Estimated by a model fitted to DFT

formula  symmetry  system  functional  result
α-Al2O3  -  complex of an extra K atom between lattice sites and substitutional O on the Al site at nearest-neighbour separation  ML-HSE06  stabilization energy of the pair in O_Al(-2) + K_i(+1) → O_Al–K_i(-1) 2.43 eV
wurtzite GaN  -  substitutional O on the N site as a nearest neighbour of the Ta_Ga substitutional defect  ML-predicted HSE06  binding energy with pair and constituents neutral 0.28 eV
periclase (MgO)  -  As at a site normally held by Mg directly beside substitutional Li on the Mg site  ML-estimated HSE06  charge-conserving binding energy for As_Mg(+3) + Li_Mg(-1) → As_Mg–Li_Mg(+2) 1.45 eV
diamond cubic Si  Fd-3m  nearest-neighbor pair of gallium in place of one silicon atom and aluminum at a silicon site  ML-HSE06  binding energy (attraction positive) for Al_Si(-1) + Ga_Si(-1) + h⁺ → Al_Si–Ga_Si(-1) 0.19 eV
α-quartz SiO2  -  single Sr atom replacing Si next to a single F atom replacing O  ML-predicted HSE06  charge-neutral pair binding energy 6.49 eV
monoclinic Ga2O3  -  nearest-neighbor pair of an Y atom occupying a Ga site and Ge replacing a Ga atom  surrogate HSE06  association energy for Ge_Ga(+1) + Y_Ga(0) → Ge_Ga–Y_Ga(+1) 0.05 eV
HfSiO4  I41/amd  Sr on the Si sublattice paired with Ta substituting for Si at nearest-neighbour distance  ML-predicted HSE06  fixed-charge binding energy (q = +1) 0.53 eV
tungstenite (WS2)  P63/mmc  Be_W substitutional defect as a nearest neighbour of a single Mo atom replacing W  estimated HSE06  binding energy with the Fermi level at the valence band's top 0.03 eV
4H-SiC  -  complex of Mg at a site normally held by Si and the F-on-C substitution at nearest-neighbour separation  ML-predicted HSE06  defect-pair binding energy for F_C(+1) + Mg_Si(-2) → F_C–Mg_Si(-1) 2.83 eV
β-Si3N4  P63/m  1NN complex of Cd on the Si sublattice with one Ti atom in place of a host Si atom  ML-predicted HSE06  binding energy with pair and constituents neutral 0.38 eV
polar orthorhombic HfO2  -  W substituting for Hf and the Ta_Hf substitutional defect on neighbouring sites  ML-estimated HSE06  fixed-charge binding energy for Ta_Hf(0) + W_Hf(0) → Ta_Hf–W_Hf(0) 0.24 eV
α-Ge  -  nearest-neighbour pair of a single Te atom replacing Ge and Ga at a site normally held by Ge  ML-predicted HSE06  binding energy for E_F pinned at mid-gap 0.83 eV
wurtzite ZnO  -  Re_Zn-K_i complex  surrogate HSE06  charge-conserving binding energy for Re_Zn(+2) + K_i(+1) → Re_Zn–K_i(+3) -0.94 eV
wurtzite AlN  -  B occupying one Al site as a nearest neighbour of I substituting for N  surrogate HSE06  binding energy (positive if they attract) (Fermi level at the valence band's top) 0.86 eV
zinc-blende GaAs  -  1NN complex of the Ga monovacancy with one Sc atom in place of a host Ga atom  ML-predicted HSE06  binding energy with pair and constituents neutral 0.14 eV
cubic CdTe  -  nearest-neighbor pair of the tellurium vacancy and fluorine substituting for tellurium  ML-estimated HSE06  binding energy (positive if they attract) (F_Te(-1) + v_Te(0) → F_Te–v_Te(-1)) 0.48 eV
baddeleyite (ZrO2)  -  copper substituting for zirconium next to tungsten replacing a zirconium atom  ML-predicted HSE06  complex binding energy for total charge +1 0.83 eV
InGaZnO4  P2/m  one Lu atom in place of a host Ga atom and Si on the Zn sublattice on neighbouring sites, an ordered alloy  ML-HSE06  binding energy (positive if they attract) (Lu_Ga(0) + Si_Zn(+2) → Lu_Ga–Si_Zn(+2)) 0.14 eV
zinc-blende InP  -  Cu interstitial next to substitutional C on the P site  surrogate HSE06  reaction energy gain for C_P(-1) + Cu_i(+1) → C_P–Cu_i(0) 0.58 eV
Hf0.5Zr0.5O2 in hafnia's polar orthorhombic form, with Hf and Zr in alternate (001) planes  -  substitutional boron on the zirconium sublattice beside boron in place of one zirconium atom  estimated HSE06  binding energy with pair and constituents neutral 1.33 eV
hexagonal BN  -  Hf on B's site next to interstitial Na  estimated HSE06  binding energy (positive if they attract) (Hf_B(-1) + Na_i(+1) → Hf_B–Na_i(0)) 2.42 eV
diamond  -  one Sn atom in place of a host C atom and an extra Cl atom between lattice sites side by side  ML-HSE06  binding energy of the pair in charge state -1 0.91 eV
2H-MoS2  -  Ni on Mo's site next to P on S's site  surrogate HSE06  complex binding energy with E_F at the conduction band's bottom -0.47 eV
cubic BAs  F-43m  As vacancy immediately neighbouring a single Fe atom replacing B  ML-HSE06  reaction energy gain for Fe_B(-1) + v_As(+1) → Fe_B–v_As(0) 2.37 eV